Predictions of a model fitted to DFT for known or invented materials (not simulated directly)

ML-DFT-r2SCAN run on WMoPd4 in P4/mmm finished: formation enthalpy = -0.1 eV per atom
ML-DFT-r2SCAN run on HfTa63N64 in Fm-3m, #225 finished: formation enthalpy = -1.0 eV per atom
ML-DFT-r2SCAN run on InNb3O9 in P2_1, #4 finished: formation enthalpy = -2.7 eV per atom
ML-DFT-r2SCAN run on ordered Mg0.5Zn0.5Ni2 in F-43m, #216 finished: formation enthalpy = -0.1 eV per atom
ML-DFT-r2SCAN run on ordered Mg0.5Zn0.5Au in P4/mmm, #123 finished: formation enthalpy = -0.4 eV per atom
ML-DFT-r2SCAN run on CoPd3 in P3_1, #144 finished: formation enthalpy = 0.0 eV per atom
ML-r2SCAN+rVV10 run on Rb2PbAs2O6 in P-1, #2 finished: formation enthalpy = -1.7 eV per atom
ML-DFT-r2SCAN run on Ti2Mn4Ga3 in C2/m, #12 finished: formation enthalpy = -0.3 eV per atom